# Properties predicted by machine learning for known or invented materials (not simulated directly)

Within ML-DFT (r2SCAN), a neutral Y vacancy in YGaO3 in Pnma (Y-rich) is found to have a defect formation energy of 14.14 eV.